## gallium in I4/mmm, tetragonal, V at infinite dilution
ML-DFT (r2SCAN) results
enthalpy of solution from the pure element: -0.19 eV

## molybdenum, Al at infinite dilution
ML-DFT (r2SCAN) results
enthalpy of solution from the pure element: -0.65 eV

## A15 tungsten, Sn at infinite dilution
ML-DFT (r2SCAN) results
enthalpy of solution from the pure element: 1.64 eV